Q: What does ML-HSE06 give for a-Si0.59Ta0.41O1.92N0.19 (remark: a learned potential made the glass)?
A: The estimated gap with tail states is 4.09 eV.

Task: estimate the ML-r2SCAN result for amorphous Si53Al33La14 oxide (remark: a learned potential made the glass).
Answer: estimated gap with tail states 4.31 eV